{"compound": "CsKFe2VO9P", "space_group": "C2/m", "method": "ML-r2SCAN+U and HSE06", "real part of the refractive index": 1.81}